Estimates for ideal, clean interfaces

Within ML-predicted r²SCAN+rVV10, Pmmn Ag3Sn(001) on Imma BaAg2(011) is found to have a work of separation of 1.29 J/m^2. Within ML-predicted r²SCAN+rVV10, P-6m2 TaN(10-10) on Fddd SrN6(001) (remark: this method failed a lab check: work of separation) is found to have a work of separation of 0.6 J/m^2. P63/mmc Ti(10-10) on Imm2 Cu2SnTe3(010) was studied in ML-predicted r²SCAN+rVV10, where its work of separation equals 2.81 J/m^2. Within ML-predicted r²SCAN+rVV10, Fm-3m TbAs(100) on P-3m1 Nd2O2Se(01-11) (remark: this method failed a lab check: work of separation) is found to have a work of separation of 0.96 J/m^2. the Ru-terminated caesium chloride-type RuSi(111)–AgMg(110) interface was studied in ML-predicted r²SCAN+rVV10 (remark: this method has passed no lab check, and failed one on pairs that react), where its work of separation equals 2.66 J/m^2. P63/mmc CuS(0001) on R-3c CaCO3(0001) was studied in ML-predicted r²SCAN+rVV10 (remark: this method failed a lab check: work of separation), where its work of separation equals 0.57 J/m^2. Within ML-predicted r²SCAN+rVV10, P-3m1 Co2AlSi2(11-20) on Im-3 IrSb3(110) (remark: this method failed a lab check: work of separation) is found to have a work of separation of 2.16 J/m^2. Within ML-predicted r²SCAN+rVV10, Fdd2 Y3Ge5(011) on Pm-3m AuZn(100) is found to have a work of separation of 1.95 J/m^2. Within ML-predicted r²SCAN+rVV10, I41/amd Sn(100) on Fm-3m Ba2MgWO6(111) (remark: this method failed a lab check: work of separation) is found to have a work of separation of 0.8 J/m^2. Within ML-predicted r²SCAN+rVV10, Im-3m W(100) on I-42d ZnGeP2(110) (remark: this method failed a lab check: work of separation) is found to have a work of separation of 3.97 J/m^2. Within ML-predicted r²SCAN+rVV10, I41md TaAs(001) on P4/nmm WO3(001) (remark: this method failed a lab check: work of separation) is found to have a work of separation of 2.14 J/m^2. P-3m1 MgBr2(0001) on I-42d SiO2(110) was studied in ML-predicted r²SCAN+rVV10, where its work of separation equals 0.2 J/m^2.